Estimates from a network trained on simulations for possibly hypothetical materials (not calculations).

We ran ML-r²SCAN on the interface between yttrium and diamond(001) and found that its interfacial energy γ is 2.02 J m⁻².